Machine-learning estimates, not calculations

Crystal  Space group  Case  Functional  Remark  Result
4H-SiC  P63mc  Be on Si's site next to Cr on Si's site  ML-predicted hybrid DFT (HSE06)  shallow levels aren't counted  donor level (+1/0) above Ev 0.06 eV
anatase (titanium dioxide)  -  complex formed by a barium dopant on a titanium site and a rhenium dopant on a titanium site  ML-predicted hybrid DFT (HSE06)  shallow levels aren't counted  triple donor level (+3/+2) above Ev 1.22 eV
monoclinic hafnium oxide  P2₁/c  complex formed by a rhenium dopant on a hafnium site and a cobalt interstitial defect  surrogate hybrid DFT (HSE06)  -  complex binding energy (positive = bound) for neutral defects 0.64 eV
cubic Y2O3  Ia-3  B on Y's site next to Si on O's site  ML-hybrid DFT (HSE06)  -  complex binding energy (positive = bound) for EF at midgap 3.34 eV
silica  P3₂21  interstitial bismuth (Biᵢ) diffusion, α-quartz, triply positive  surrogate hybrid DFT (HSE06)  -  migration barrier 0.54 eV
beta-gallium oxide  -  complex formed by a chromium interstitial defect and the oxygen self-interstitial  ML-estimated hybrid DFT (HSE06)  -  complex binding energy (positive = bound) for Crᵢ⁺¹ + Oᵢ⁻² → (Crᵢ–Oᵢ)⁻¹ 1.51 eV
HfZrO4  Pc  La on Zr's site next to interstitial O, an ordered alloy  estimated hybrid DFT (HSE06)  shallow levels aren't counted  transition level (+1/-1) above Ev 1.19 eV
zinc-blende ZnS  F4̄3m  complex formed by an arsenic dopant on a zinc site and a barium dopant on a zinc site  ML-hybrid DFT (HSE06)  shallow levels aren't counted  transition level (+1/-1) above Ev 2.21 eV
corundum (alumina)  -  complex formed by a tungsten dopant on an aluminum site and a hydrogen interstitial defect  ML-estimated hybrid DFT (HSE06)  -  complex binding energy (positive = bound) for EF at the CBM 0.12 eV
zinc-blende CdTe  F-43m  interstitial Fe next to interstitial Fe  estimated hybrid DFT (HSE06)  -  complex binding energy (positive = bound) for neutral defects 0.27 eV
TiC  Fm-3m  Sr migration by the vacancy mechanism, rock-salt, on C's site, paired with a vacancy of C  ML-DFT (r2SCAN)  -  migration barrier 4.64 eV
gallium arsenide  -  complex formed by a phosphorus dopant on an arsenic site and a missing gallium atom  estimated hybrid DFT (HSE06)  -  complex binding energy (positive = bound) for P_As⁰ + V_Ga⁰ → (P_As–V_Ga)⁰ 0.24 eV
rutile SnO2  P42/mnm  Ca on Sn's site next to Hf on Sn's site  ML-estimated hybrid DFT (HSE06)  shallow levels aren't counted  acceptor level (0/-1) above Ev 0.94 eV
gallium nitride  -  complex formed by an aluminum dopant on a gallium site and a chlorine interstitial defect  ML-estimated hybrid DFT (HSE06)  shallow levels aren't counted  acceptor level (0/-1) above Ev 2.53 eV
CuAu-I ordered InGaAs₂  P4̄m2  complex formed by a lanthanum dopant on an indium site and the gallium self-interstitial, chemically ordered alloy  ML-hybrid DFT (HSE06)  -  complex binding energy (positive = bound) for neutral defects 0.26 eV
wurtzite AlN  P63mc  Ti on Al's site next to interstitial Na  surrogate hybrid DFT (HSE06)  -  complex binding energy (positive = bound) for neutral defects 1.79 eV
silicon  -  complex formed by a nitrogen interstitial defect and a nickel interstitial defect  ML-estimated hybrid DFT (HSE06)  -  complex binding energy (positive = bound) for EF at the CBM 0.86 eV
zinc telluride  -  complex formed by an aluminum dopant on a zinc site and a silicon dopant on a zinc site  ML-predicted hybrid DFT (HSE06)  -  complex binding energy (positive = bound) for neutral defects 0.51 eV
β-silicon nitride  P6₃/m  complex formed by a germanium dopant on a silicon site and an indium dopant on a silicon site  estimated hybrid DFT (HSE06)  -  complex binding energy (positive = bound) for neutral defects -0.02 eV
diamond-cubic Ge  Fd-3m  interstitial C next to interstitial Ni  estimated hybrid DFT (HSE06)  -  complex binding energy (positive = bound) for EF at midgap 0.76 eV
beryllium oxide  P6₃mc  interstitial germanium (Geᵢ) diffusion, wurtzite, net charge 0  ML-DFT (r2SCAN)  -  migration barrier 0.92 eV
monoclinic zirconia  P2₁/c  complex formed by a lithium dopant on a zirconium site and a vanadium interstitial defect  ML-hybrid DFT (HSE06)  shallow levels aren't counted  double acceptor level (-1/-2) above Ev 4.03 eV
YAG  Ia3̄d  interstitial bromine (Brᵢ) diffusion, garnet, singly negative  ML-DFT (r2SCAN)  -  migration barrier 1.06 eV
h-boron nitride  P6₃/mmc  complex formed by a rhenium dopant on a boron site and a scandium dopant on a boron site  surrogate hybrid DFT (HSE06)  shallow levels aren't counted  double donor level (+2/+1) above Ev 1.91 eV